# Surrogate-model predictions

| compound | space group | theory | longitudinal sound speed [km/s] |
|---|---|---|---|
| Bi2Se4Sn | Cmcm, No. 63 | ML-r2SCAN+rVV10 | 3.12 |
| Fe2PdZn3 | P4/mmm, No. 123 | ML-r2SCAN | 4.82 |
| Ag2BaPd4 | Cmmm, No. 65 | ML-r2SCAN | 3.83 |
| O9V3Zr | Cc, No. 9 | ML-r2SCAN+U | 4.73 |
| Pd3RuSi4Y4 | P-4m2, No. 115 | ML-r2SCAN | 5.39 |
| H6N2P7 | P21, No. 4 | ML-r2SCAN+rVV10 | 3.83 |
| NaS2Tl | P63/mmc, No. 194 | ML-r2SCAN | 3.65 |
| Ca4Ir2Al3 | C2/m | ML-r2SCAN | 4.31 |
| Cd3Ni8Pd4Y3 | R3, No. 146 | ML-r2SCAN | 4.68 |
| CaIn2Sn | P63/mmc | ML-r2SCAN | 3.12 |
| NiAg2GeTeS3 | P1 | ML-r2SCAN+rVV10 | 3.75 |
| Al2Hf4Rh15Sn3 | P-4m2, No. 115 | ML-r2SCAN | 5.30 |
| SrZn2GaGe3Ir12 | P-6m2 | ML-r2SCAN | 4.67 |
| Mg2Rh3Sn2 | R3m | ML-r2SCAN | 5.02 |
| La3N4Zr | P-1, No. 2 | ML-r2SCAN | 6.00 |
| Ba5Pd2Ag | I4/mcm | ML-r2SCAN | 2.38 |
| HfCoGe2 | Pmmn | ML-r2SCAN | 4.97 |
| Ag4Al5 | Cmmm, No. 65 | ML-r2SCAN | 4.74 |
| Ba4Zn8Cu7Ir | P1 | ML-r2SCAN | 3.42 |
| Al2NiPd3Zr2 | P3m1, No. 156 | ML-r2SCAN | 5.46 |
| Ga2LiNd2S6Y6 | C2, No. 5 | ML-r2SCAN | 5.37 |
| Ge3H8N6SSe11 | P21, No. 4 | ML-r2SCAN+rVV10 | 2.77 |
| Au3Bi2Pt3 | P-62m, No. 189 | ML-r2SCAN | 3.02 |
| La4O11V4 | Pm, No. 6 | ML-r2SCAN | 6.50 |